Output of a DFT surrogate for materials that may not exist (not calculations)

[ML-r2SCAN] Rb3Rh3Sn4O14 (P1), (10-2) face: ionization potential = 3.72 eV
[ML-r2SCAN+rVV10] Rb2LiScCl6 (Fm-3m), (111) face: ionization potential = 6.50 eV
[ML-r2SCAN] Fe2TiO5 (ferric titanate) (C2/c), (10-1) face: ionization potential = 6.64 eV
[ML-r2SCAN] MnGeTeO6 (P312), (2-1-12) face: ionization potential = 6.13 eV
[ML-r2SCAN] La12In4Fe4Se21S7 (P-421m), (100) face: ionization potential = 4.62 eV
[ML-r2SCAN] BiO2 (bismuth dioxide) (Pna21), (010) face: ionization potential = 5.59 eV
[ML-r2SCAN+rVV10] N5H4 (P21/m), (001) face: ionization potential = 6.01 eV
[ML-r2SCAN] Rb2LaNpS4 (P2/m), (001) face: ionization potential = 1.36 eV
[ML-r2SCAN+rVV10] Tm2Te3 (thulium(III) telluride) (Pnma), (100) face (remark: 4f levels left out): ionization potential = 5.46 eV
[ML-r2SCAN] Na2ZnGeO4 (Pna21), (100) surface: ionization potential = 5.49 eV
[ML-r2SCAN+rVV10] Gd2TiMoO8 (I-4), (100) face: ionization potential = 6.99 eV
[ML-r2SCAN+rVV10] K2LaBiTe4 (P2/m), (211) face: ionization potential = 4.82 eV
[ML-r2SCAN] KAg2PSe4 (I-42m), (102) surface: ionization potential = 4.67 eV
[ML-r2SCAN] La3BiO6 (P21/m), (10-1) face: ionization potential = 4.83 eV
[ML-r2SCAN] MnIn9BiS14 (P21/m), (010) surface: ionization potential = 5.61 eV
[ML-r2SCAN] Sc2TeS6 (P42/mnm), (110) face: ionization potential = 6.19 eV